Machine-learning estimates for possibly hypothetical materials:

Compound  Method  Remark  Work of separation [J/m²]
P-62m CaP (10-10) deposited on Pnma Sb2Se3 (100)  ML-r2SCAN+rVV10  this method failed a lab check  0.98